ML-r²SCAN predicts that monoclinic Hf5ZrN5 in C2/m has a ħω_p (r²SCAN) of 4.12 eV.
ML-r²SCAN predicts that HgCdS2 in I-42d has a predicted bandgap of 0.64 eV.
ML-r²SCAN+rVV10 with HSE06 band edges gives the MgF2(100)/Ba2HfS4(110) heterojunction a barrier height for holes going from MgF2 to Ba2HfS4 of -4.88 eV.
ML-r²SCAN gives ScMo2 in Fd-3m (remark: without LO-TO splitting) an ω_max(Γ) of 291 cm-1.
ML-r²SCAN+rVV10 with HSE06 band edges gives the AgAlSe2(101)/CuAlS2(110) heterojunction a barrier height for holes going from AgAlSe2 to CuAlS2 of 0.02 eV.
an ML model of the study of adsorption in HSE06 (starting from r²SCAN's structures) predicts that the (100) surface plane of orthorhombic barium uranate in Pbcm has an energy of adsorption of CO from the Heyd–Scuseria–Ernzerhof (HSE06) functional of -0.07 eV.
ML-r²SCAN+rVV10 predicts that Bi2TeS2 in bilayer form (remark: this method failed a lab check) has an ideal work of separation of 0.278 J/m².
ML-r²SCAN with HSE06 band edges predicts that SrSi in contact with AlGaN2(000-1) (remark: this method failed a lab check) has an n-type Schottky barrier height of 2.26 eV.
ML-r²SCAN with HSE06 band edges gives a Sn interstitial (Sn_i) in monoclinic BaCaZrSn2S3O3 in C2/m (in the growth limit that most favours this defect) (remark: further charges may be stable) a formation energy with the Fermi level at midgap of 2.47 eV.
ML-r²SCAN+rVV10 gives rhombohedral Rb4Sr2Sn2P4Se11 in R3m an electron effective mass m* of 0.79 m₀.
ML-r²SCAN+rVV10 gives a-As–Te–S (37 at.% As, 48 at.% Te and 15 at.% S) (remark: a learned potential made the glass) a modulus of elasticity in tension of 18.6 GPa.
ML-r²SCAN gives rhombohedral ScVIn2As2O12 in R-3 a shear modulus G of 83 GPa.
ML-r²SCAN+U gives rhombohedral TeNiF6 in R-3 a shear modulus G of 21.0 GPa.
an ML model of a dielectric-dependent hybrid with spin–orbit coupling predicts that the interface of CaTiO3 with SrGeO3, pseudomorphic on AgTa0.25Nb0.75O3(001) (remark: this method failed a lab check) has a barrier height for holes going from CaTiO3 to SrGeO3 of -0.02 eV.
ML-r²SCAN with HSE06 band edges gives a Dy-on-Ca substitution (DyCa) in tetragonal Ca2Mg2GeSi in P4mm (in the growth limit that most favours this defect) (remark: further charges may be stable) a formation energy with the Fermi level at midgap of 0.30 eV.
ML-r²SCAN gives amorphous hafnium silicon oxide (Hf0.97Si0.03O2) (remark: a learned potential made the glass) a total dielectric constant (electronic + ionic) of 18.7.
ML-r²SCAN gives orthorhombic Mn3Fe10Ni6Pt11 in Amm2 a mean linear CTE at 300 K of 10.7 ×10⁻⁶ K⁻¹.
an ML model of a dielectric-dependent hybrid with spin–orbit coupling predicts that the interface of KTaxNb1−xO3 (x = 0.5) with LaAlO3, pseudomorphic on SrTiO3(001) (remark: this method failed a lab check) has a barrier height for electrons going from KTa0.5Nb0.5O3 to LaAlO3 of 2.20 eV.
an ML model of a learned potential predicts that a-Sb–Te (28 at.% Sb and 72 at.% Te) has a ρ of 6.09 g/cm^3.
ML-r²SCAN gives monoclinic ordered Hg0.5Zn0.5Te in C2/c an electronic part of the relative permittivity at the r²SCAN level of 9.4.
ML-r²SCAN+rVV10 predicts that a-B-Si-Y-O-N (cation ratio B:Si:Y = 58:24:18, N/(N+O) = 0.47) (remark: a learned potential made the glass) has a ρ of 2.97 g/cm^3.
ML-r²SCAN gives Mg in the Cu matrix (T = 600 K) a ΔG_seg (bulk → GB) of -0.46 eV.
ML-HSE06 with spin–orbit coupling predicts that the interface of InxAl1−xN (x = 0.25) with MgxZn1−xO (x = 0.3125), pseudomorphic on Al0.375Ga0.625N(0001) (remark: this method failed a lab check) has a barrier height for holes going from In0.25Al0.75N to Mg0.3125Zn0.6875O of -0.01 eV.
an ML model of a dielectric-dependent hybrid with spin–orbit coupling predicts that the interface of BaHfxTi1−xO3 (x = 0.75) with BaTiO3, pseudomorphic on KTaO3(001) (remark: this method failed a lab check) has a barrier height for holes going from BaHf0.75Ti0.25O3 to BaTiO3 of -0.52 eV.